A fitted model's guesses (not calculations)

Q: What does ML-HSE give for Ca2P2Se6(011) surface in No. 14 (from the bulk band edges)?
A: The VBM depth below vacuum is 6.13 eV.